Surrogate-model predictions

Within estimated HSE06 hybrid DFT, a lanthanum–nitrogen defect pair (La_Zr–N_i) in monoclinic zirconia in P21/c, no. 14 is found to have an E_bind for La_Zr^- + N_i^2- -> (La_Zr-N_i)^3- (positive if bound) of -0.06 eV.